# Approximate values from a learned model for materials that may not exist (not simulated directly)

| formula | symmetry | system | method | result |
|---|---|---|---|---|
| Pd2Ta5Mo2N6 | R3m | (0001)-oriented surface | ML-RPBE | H adsorption energy (RPBE) -0.2 eV |
| ThSn | Cmcm | (010)-oriented surface | ML-RPBE | N adsorption energy (RPBE) -1.4 eV |
| Sr5Fe3MoRh2 | P-6m2 | (11-22)-oriented surface | ML-RPBE | CH3 adsorption energy (RPBE) 0.4 eV |
| Ta6NiSb2 | P-62m | (11-20)-oriented surface | ML-BEEF-vdW, on RPBE's structures | energy of adsorption E_ad of hydrogen at the BEEF-vdW level -1.0 eV |
| Mn3Ni2 | P4/mmm | (103) surface | ML-RPBE | O adsorption energy (RPBE) -1.1 eV |
| KSbSeS | P-1 | (010)-oriented surface | ML-RPBE | OH adsorption energy (RPBE) 0.9 eV |
| Al2SiTe | I-42d | (110)-oriented surface | an ML model of the study of adsorption in HSE06 (starting from r²SCAN's structures) | DFT-HSE06 adsorption energy of atomic fluorine -1.3 eV |
| TiAlSi | P-62m | (11-21) surface | ML-RPBE | OOH adsorption energy (RPBE) 2.2 eV |
| Ba3MnNb2O9 | P-3m1 | (0001) surface | ML-RPBE | N adsorption energy (RPBE) 2.0 eV |
| barium titanate | Amm2 | (010)-oriented surface | ML-RPBE | H adsorption energy (RPBE) 0.3 eV |
| Lu5Cd3Ag5Hg2Te15 | P-1 | (10-1) surface | ML-DFT (r2SCAN) | r2SCAN-calculated hydrogen adsorption energy ΔE_H 0.8 eV |
| Hf3PSe3 | I4132 | (100) surface | ML-DFT (r2SCAN) | adsorption energy of H2O calculated with the r²SCAN functional -1.0 eV |